Rough figures, taken from calculations and perturbed at random

Compound & Space group & Case & Theory & Thermodynamic charge transition level (+1/0) from the valence band [eV] \\
\hline
θ-Al2O3 & C2/m & nearest-neighbor pair of a vacant O site and a Si_Al substitution & approximate HSE06 & 5.08 \\